Neural-network predictions for real and hypothetical materials.

Compound & Symmetry & System & Functional & Remark & Formation energy in the 0 charge state with the Fermi level at the valence band maximum [eV] \\
\hline
cadmium(II) telluride & F-43m, #216 & C substitutional on Te (CTe), Δμ at the growth limit of lowest defect ΔH_f & ML-r²SCAN+rVV10 with HSE06 band edges & further charges may be stable & 4.66 \\